Rough figures, taken from calculations and perturbed at random

monoclinic HfO2 (P21/c), nearest-neighbor pair of C at an O site and Ba replacing a Hf atom by approximate HSE06 -> equilibrium binding energy at mid-gap 3.71 eV